the InP₀.₄₃₇₅As₀.₅₆₂₅–Ga₀.₄₃₇₅Al₀.₅₆₂₅As heterointerface grown on InP(001) was studied in ML-HSE06+SOC (remark: this method failed a lab check), where its valence band offset E_v(InAs₀.₅₆₂₅P₀.₄₃₇₅) − E_v(Al₀.₅₆₂₅Ga₀.₄₃₇₅As) equals 0.05 eV.

Within ML-HSE06+SOC, the In₀.₆₂₅Ga₀.₃₇₅As₀.₁₂₅P₀.₈₇₅–In₀.₈₁₂₅Al₀.₁₈₇₅As₀.₈₇₅P₀.₁₂₅ heterointerface grown on InP(001) (remark: this method failed a lab check) is found to have a valence band offset E_v(In₀.₆₂₅Ga₀.₃₇₅As₀.₁₂₅P₀.₈₇₅) − E_v(In₀.₈₁₂₅Al₀.₁₈₇₅As₀.₈₇₅P₀.₁₂₅) of -0.18 eV.

Cd0.3125Mg0.6875Te/Zn0.3125Mg0.6875Te on ZnTe(001) was studied in ML-HSE06+SOC (remark: this method failed a lab check), where its valence band offset E_v(Cd₀.₃₁₂₅Mg₀.₆₈₇₅Te) − E_v(Zn₀.₃₁₂₅Mg₀.₆₈₇₅Te) equals 0.06 eV.

Within ML-HSE06+SOC, the Al₀.₃₁₂₅In₀.₆₈₇₅P–Zn₀.₁₈₇₅Mg₀.₈₁₂₅S₀.₉₃₇₅Te₀.₀₆₂₅ heterointerface grown on In₀.₂₅Ga₀.₇₅As(001) (remark: this method failed a lab check) is found to have a valence band offset E_v(In₀.₆₈₇₅Al₀.₃₁₂₅P) − E_v(Zn₀.₁₈₇₅Mg₀.₈₁₂₅S₀.₉₃₇₅Te₀.₀₆₂₅) of 0.99 eV.

Within ML-HSE06+SOC, the Ga₀.₅₆₂₅Al₀.₄₃₇₅Sb–GaSb₀.₃₇₅As₀.₆₂₅ heterointerface grown on InAs(001) (remark: this method failed a lab check) is found to have a valence band offset E_v(Al₀.₄₃₇₅Ga₀.₅₆₂₅Sb) − E_v(GaAs₀.₆₂₅Sb₀.₃₇₅) of -0.06 eV.

the InSb₀.₁₂₅P₀.₈₇₅–In₀.₆₂₅Al₀.₃₇₅P₀.₅Sb₀.₅ heterointerface grown on InP(001) was studied in ML-HSE06+SOC (remark: this method failed a lab check), where its valence band offset E_v(InP₀.₈₇₅Sb₀.₁₂₅) − E_v(In₀.₆₂₅Al₀.₃₇₅P₀.₅Sb₀.₅) equals -0.33 eV.

the Cd₀.₆₈₇₅Zn₀.₃₁₂₅Se–In₀.₁₂₅Ga₀.₈₇₅As₀.₁₂₅Sb₀.₈₇₅ heterointerface grown on In₀.₃₁₂₅Ga₀.₆₈₇₅As(001) was studied in ML-HSE06+SOC (remark: this method failed a lab check), where its valence band offset E_v(Zn₀.₃₁₂₅Cd₀.₆₈₇₅Se) − E_v(In₀.₁₂₅Ga₀.₈₇₅As₀.₁₂₅Sb₀.₈₇₅) equals -1.62 eV.

Within ML-HSE06+SOC, InAs/InSb on InP(001) (remark: this method failed a lab check) is found to have a valence band offset E_v(InAs) − E_v(InSb) of -1.01 eV.

Within ML-HSE06+SOC, the GaSb–Mg₀.₁₈₇₅Cd₀.₈₁₂₅S heterointerface grown on ZnSe(001) (remark: this method failed a lab check) is found to have a valence band offset E_v(GaSb) − E_v(Cd₀.₈₁₂₅Mg₀.₁₈₇₅S) of 2.46 eV.

GaP0.625Sb0.375/In0.875Al0.125As0.125P0.875 on InAs0.5P0.5(001) was studied in ML-HSE06+SOC (remark: this method failed a lab check), where its valence band offset E_v(GaP₀.₆₂₅Sb₀.₃₇₅) − E_v(In₀.₈₇₅Al₀.₁₂₅As₀.₁₂₅P₀.₈₇₅) equals 0.68 eV.

Within ML-HSE06+SOC, the InAs–In₀.₃₁₂₅Al₀.₆₈₇₅As₀.₈₇₅P₀.₁₂₅ heterointerface grown on GaAs₀.₄₃₇₅Sb₀.₅₆₂₅(110) (remark: this method failed a lab check) is found to have a valence band offset E_v(InAs) − E_v(In₀.₃₁₂₅Al₀.₆₈₇₅As₀.₈₇₅P₀.₁₂₅) of 0.47 eV.

Within ML-HSE06+SOC, the Ga₀.₂₅Al₀.₇₅P–Ge heterointerface grown on GaAs₀.₆P₀.₄(110) (remark: this method failed a lab check) is found to have a valence band offset E_v(Al₀.₇₅Ga₀.₂₅P) − E_v(Ge) of -1.63 eV.

Within ML-HSE06+SOC, Al0.1875Ga0.8125As/GaAs on Al0.25Ga0.75P(110) (remark: this method failed a lab check) is found to have a valence band offset E_v(Al₀.₁₈₇₅Ga₀.₈₁₂₅As) − E_v(GaAs) of -0.11 eV.

the InP₀.₀₆₂₅As₀.₉₃₇₅–In₀.₈₁₂₅Al₀.₁₈₇₅As₀.₈₇₅Sb₀.₁₂₅ heterointerface grown on GaSb(110) was studied in ML-HSE06+SOC (remark: this method failed a lab check), where its valence band offset E_v(InAs₀.₉₃₇₅P₀.₀₆₂₅) − E_v(In₀.₈₁₂₅Al₀.₁₈₇₅As₀.₈₇₅Sb₀.₁₂₅) equals -0.07 eV.

the Ga₀.₃₇₅Al₀.₆₂₅As–Hg₀.₂₅Zn₀.₅Cd₀.₂₅S heterointerface grown on GaAs(001) was studied in ML-HSE06+SOC (remark: this method failed a lab check), where its valence band offset E_v(Al₀.₆₂₅Ga₀.₃₇₅As) − E_v(Hg₀.₂₅Zn₀.₅Cd₀.₂₅S) equals 0.95 eV.

the In₀.₃₁₂₅Ga₀.₆₈₇₅As₀.₄₃₇₅Sb₀.₅₆₂₅–Al₀.₆₂₅In₀.₃₇₅Sb heterointerface grown on In₀.₂₅Al₀.₇₅Sb(001) was studied in ML-HSE06+SOC (remark: this method failed a lab check), where its valence band offset E_v(In₀.₃₁₂₅Ga₀.₆₈₇₅As₀.₄₃₇₅Sb₀.₅₆₂₅) − E_v(In₀.₃₇₅Al₀.₆₂₅Sb) equals 0.21 eV.